Estimated by a model fitted to DFT

According to ML-estimated r²SCAN+rVV10, NaAlF4 (010)/Cu2ZnSnS4 (100) has a work of separation of 0.18 J/m².
According to ML-estimated r²SCAN+rVV10, PtIn2 (111)/Fe4N (111) has a work of separation of 2.65 J/m².